| Formula | Symmetry | System | Functional | Remark | Result |
|---|---|---|---|---|---|
| tetragonal Zr2TiMn3Ru6 | I4/mmm | - | ML-DFT (r2SCAN) | - | bulk resistivity at room temperature 27.3 μΩ·cm |
| orthorhombic CaFeO(PO4) | P2_12_12_1 | - | ML-r²SCAN+U | - | G 49 GPa |
| monoclinic K6Hf2Se4SO11 | C2 | neutral missing Hf atom, Hf-rich limit | ML-DFT (r2SCAN) | - | E_f 11.87 eV |
| amorphous hafnium aluminum oxynitride (Al/(Hf+Al) = 0.36, N/(N+O) = 0.49) | - | - | ML-r²SCAN+rVV10 | a learned potential made the glass | per-atom formation energy -2.55 eV/atom |
| amorphous As0.55Sb0.16Se0.22S0.07 | - | - | ML-r²SCAN+D3 | a learned potential made the glass | ΔE_form 0.03 eV/atom |
| orthorhombic Hf3TaMn4 | Pmma | - | ML-DFT (r2SCAN) | - | bulk modulus B 106 GPa |
| ScAlZr2C | P4/mmm | - | ML-DFT (r2SCAN) | - | predicted band gap E_g 0.00 eV |
| amorphous Ca0.7Ta0.3S1.45 on Si3Ge | - | - | ML-r²SCAN with hybrid band edges | a learned potential made the glass; this method failed a lab check | electron barrier height 1.27 eV |